Surrogate-model predictions for materials that may not exist (not first-principles results)

| compound | theory | valence band offset E_v(Rb₂Se) − E_v(VS₄) [eV] |
|---|---|---|
| Fm3̄m Rb₂Se(110)/C2/c VS₄(111̄) interface | ML-r²SCAN+rVV10 with HSE06 band edges | 0.25 |